# Neural-network predictions (not calculations)

[ML-DFT-r2SCAN] Fe3PdGe4 (space group P21/m): E_form = -0.03 eV per atom
[ML-HSE06 + spin-orbit coupling] In0.5625Ga0.4375As/Hg0.25Zn0.75Se on In0.4375Al0.5625P(001) (remark: this method failed a lab check): ΔE_c (Hg₀.₂₅Zn₀.₇₅Se relative to In₀.₅₆₂₅Ga₀.₄₃₇₅As) = 0.04 eV
[ML-r²SCAN+rVV10] glassy Si₀.₉₁Mg₀.₀₉O₁.₃₈₉N₀.₃₄₇ (remark: a learned potential made the glass): mass density = 2.49 g/cm³
[ML-DFT-r2SCAN] Fe₃V₃S₈ (space group P2₁2₁2): ħω_p = 0.55 eV
[ML-DFT-r2SCAN] Sc4FeZn3 (space group P4/mmm): shear modulus μ = 42.8 GPa
[ML-r²SCAN0] Tc₂Rb₃Cs₃O₁₀ (space group I2₁2₁2₁): static k value = 7.0
[ML-r²SCAN+rVV10] glassy Si₇Te₈₇S₆ (remark: a learned potential made the glass): E-modulus = 18.4 GPa
[ML-DFT-r2SCAN] YIn₂P₃ (space group I4̄m2): lattice contribution to the thermal conductivity at 300 K (directional average, single isotope per element, r2SCAN + BTE) = 10.4 W/(m·K)
[ML-PBEsol+U] Ni₂CrScO₅ (space group Pbam): ε_∞ = 5.96
[ML-r²SCAN with HSE06's shift] glassy Sb₃₂La₂₂Te₄₆ (remark: a learned potential made the glass; this method failed a lab check): predicted Tauc-plot optical bandgap = 1.05 eV
[ML-DFT-r2SCAN] Li3Ge6MoOF30 (space group P-3c1): optical dielectric constant calculated with r2SCAN = 2.27
[ML-r²SCAN+rVV10] (001)-oriented Pt₄Al₈Th₉ surface (space group P2₁2₁2₁): E_vac − E_F = 3.37 eV
[ML-DFT-r2SCAN] Cr₄GeC₂S (space group P6̄m2): ħω_p = 2.37 eV
[ML-DFT-r2SCAN] AlGaSb₂ (110)/Os interface: interface energy = 1.44 J/m2
[ML-DFT-r2SCAN] Cd₂Be₃TeAs₂Se (space group Pnnm), neutral Se vacancy, Se-rich growth conditions: E_form = 3.70 eV
[ML-r²SCAN+rVV10] YNi4Sb2 (space group P42/mnm), neutral Sb vacancy, Sb-rich: E_form = 3.17 eV
[ML-r²SCAN+rVV10] P63/mcm Sc5Si3(10-10) on R3m InSe(0001) (remark: this method failed a lab check): ideal work of separation = 1.93 J/m2
[an ML model of a dielectric-dependent hybrid + spin-orbit coupling] junction between PbTiO₃ and Y₀.₅Bi₀.₅Al₀.₂₅Sc₀.₇₅O₃, strained to SrZr₀.₇₅Ti₀.₂₅O₃ (001) (remark: this method failed a lab check): ΔE_v (PbTiO₃ relative to Y₀.₅Bi₀.₅Al₀.₂₅Sc₀.₇₅O₃) = 0.27 eV
[ML-r²SCAN+rVV10 with HSE06 band edges] MAX-phase Ti₂AlN (0001)/orthorhombic GeSe (100) interface (remark: this method failed a lab check): E_c − E_F at the interface = 0.22 eV
[ML-DFT-r2SCAN] (111)-oriented Al₂CaB₂ surface (space group Fddd): E_vac − E_F = 3.17 eV
[ML-DFT-r2SCAN] RbSbClF₃ (space group P1̄): optical dielectric constant calculated with r2SCAN = 2.65
[ML-r²SCAN with HSE06 band edges] SrBi3O4Cl3 (space group I4mm), interstitial Sr, in the growth that favours it most (remark: further charges may be stable): formation energy with the Fermi level at midgap = 1.99 eV
[ML-DFT-r2SCAN] CsZn2ScS4 (space group C2221): optical dielectric constant calculated with r2SCAN = 4.54
[ML-DFT-r2SCAN] (0001)-oriented Ga₂Hf₂N surface (space group P3): E_vac − E_F = 4.29 eV